1. La$_{2}$Sn$_{2}$S$_{7}$ (Fd$\bar{3}$m): ML-r²SCAN mean linear thermal expansion at 300 K 10 ppm/K
2. CaAlAtO6 (P-31c): ML-r2SCAN, quasi-harmonic to first order mean linear thermal expansion at 300 K by r2SCAN 8 10⁻⁶/K
3. AuZnSn2 (R3m): ML-r2SCAN, quasi-harmonic to first order mean linear thermal expansion at 300 K by r2SCAN 18 10⁻⁶/K
4. BeGa$_{31}$As$_{32}$ (P$\bar{4}$3m): ML-r2SCAN, quasi-harmonic to first order mean linear thermal expansion at 300 K by r2SCAN 7 10⁻⁶/K
5. Ca$_{2}$SiSe$_{4}$ (Pnma): ML-r2SCAN, quasi-harmonic to first order mean linear thermal expansion at 300 K by r2SCAN 10 10⁻⁶/K
6. HfCu$_{2}$ (Fddd): ML-r²SCAN mean linear thermal expansion at 300 K 11 ppm/K
7. HfW$_{2}$O$_{8}$ (C2/c): ML-r²SCAN mean linear thermal expansion at 300 K 5 ppm/K
8. Mg$_{8}$Ir$_{2}$Pd (Immm): ML-r2SCAN, quasi-harmonic to first order mean linear thermal expansion at 300 K by r2SCAN 14 10⁻⁶/K
9. AlTi$_{3}$N$_{2}$ MAX phase: ML-r2SCAN, quasi-harmonic to first order mean linear thermal expansion at 300 K by r2SCAN 8 10⁻⁶/K
10. GaPt$_{3}$ (P$\bar{4}$m2): ML-r²SCAN mean linear thermal expansion at 300 K 10 ppm/K
11. Ba(O2)3 (C2/c): ML-r²SCAN mean linear thermal expansion at 300 K 37 ppm/K
12. GdBi2Cu2O4Te2 (I4/mmm): ML-r2SCAN+rVV10 mean linear thermal expansion at 300 K 13 ppm/K